Machine-learning estimates, not calculations

With surrogate r2SCAN+rVV10, we obtain for cubic GeTe (110) on top of MgGeP2 (001) a work of separation of 0.86 J/m².
With surrogate r2SCAN+rVV10, we obtain for Zr (10-11) on top of Hf (0001) a work of separation of 3.57 J/m².
Calculations on Fm-3m InTe(111) on Cmcm HfGe2(021) with surrogate r2SCAN+rVV10 yield a work of separation of 1.09 J/m².
Calculations on Pm-3m ScPt(111) on P63/mcm Y5Si3(0001) with surrogate r2SCAN+rVV10 yield a work of separation of 3.17 J/m².
Calculations on I41/amd HfSiO4(100) on P-3m1 La2O3(0001) with surrogate r2SCAN+rVV10 yield a work of separation of 2.04 J/m².
With surrogate r2SCAN+rVV10, we obtain for Bi2Ir2O7 (100) on top of A15 W (100) a work of separation of 4.97 J/m².
Calculations on LaPd3 (111) on top of WSe2 (0001) with surrogate r2SCAN+rVV10 (remark: this method failed a lab check: work of separation) yield a work of separation of 0.91 J/m².
With surrogate r2SCAN+rVV10, we obtain for LiZn (111) on top of ZrS2 (0001) (remark: this method failed a lab check: work of separation) a work of separation of 1 J/m².
Calculations on Pt (111) in contact with Ta2Si (112) with surrogate r2SCAN+rVV10 (remark: this method has passed no lab check, and failed one on pairs that react) yield a work of separation of 4.86 J/m².
With surrogate r2SCAN+rVV10, we obtain for PtSn (10-11) on top of SiTe2 (10-10) a work of separation of 1.63 J/m².
With surrogate r2SCAN+rVV10, we obtain for NbSe2 (0001) on top of Ti5Si3 (10-10) a work of separation of 2.82 J/m².
With surrogate r2SCAN+rVV10, we obtain for Ca2ZnN2 (001) on top of PtS (110) a work of separation of 1.27 J/m².